Surrogate-model predictions

estimated HSE06 predicts that a copper–beryllium defect pair (Cu_Si–Be_Si) in alpha-quartz SiO2 (remark: shallow levels aren't counted) has a transition level above valence band (-3/-4) of 4.61 eV. ML-HSE06 gives an oxygen–fluorine defect pair (O_i–F_O) in baddeleyite (ZrO2) (remark: shallow levels aren't counted) a transition level above valence band (+2/+1) of 0.73 eV. ML-predicted HSE06 predicts that a tin–selenium defect pair (Sn_Hf–Se_O) in m-HfO2 (remark: shallow levels aren't counted) has a transition level above valence band (+6/+4) of 0.7 eV. estimated HSE06 gives a strontium–boron defect pair (Sr_Si–B_Si) in Si2N2O (Cmc2_1) (remark: shallow levels aren't counted) a transition level above valence band (-1/-2) of 2.68 eV. estimated HSE06 gives a gallium–calcium defect pair (Ga_Mg–Ca_Mg) in B1 MgO (remark: shallow levels aren't counted) a transition level above valence band (+1/-1) of 5.63 eV. surrogate HSE06 gives a vacancy–magnesium defect pair (V_Mo–Mg_Mo) in 2H-MoS2 (P6_3/mmc) (remark: shallow levels aren't counted) a transition level above valence band (0/-1) of 0.28 eV. ML-HSE06 predicts that an iron–chlorine defect pair (Fe_i–Cl_O) in wurtzite ZnO (P6_3mc) (remark: shallow levels aren't counted) has a transition level above valence band (+2/+1) of 1.93 eV. ML-HSE06 gives a vacancy–yttrium defect pair (V_Zn–Y_In) in InGaZnO4 (indium gallium zinc oxide) (P2/m) (ordered alloy) (remark: shallow levels aren't counted) a transition level above valence band (+1/0) of 1.14 eV.